{"formula": "AlInNiPt9", "sg": "P4mm", "xc": "ML-r²SCAN", "CIELAB lightness L*": 84.4}